# Approximate values from a learned model for materials that may not exist

formula & space group & method & result \\
\hline
YAgSeTe & Cmm2 & ML-r²SCAN & hole mass 0.44 m_e \\
Cs5Ta2Nb3O10F10 & Pmc21 & ML-r²SCAN & hole mass 4.3 m_e \\
Cs3Ga2B3Te5Se5 & P212121 & ML-r2SCAN+rVV10, without spin-orbit coupling, averaged at 300 K, over all directions & mean hole mass 3.3 mₑ \\
KAg2PuCl6 & R-3 & ML-r2SCAN+rVV10 & hole mass 22.7 m_e \\
GeBi2S6O23 & P1 & ML-r²SCAN & hole mass 14.8 m_e \\
K4Al2Nb11O20Br & I4/mmm & ML-r²SCAN & hole mass 4.1 m_e \\
Ag3Cl2F & I4/mmm & ML-r²SCAN & hole mass 1.30 m_e \\
C19H13BrO3S & P-1 & ML-r2SCAN+rVV10 & hole mass 9.1 m_e \\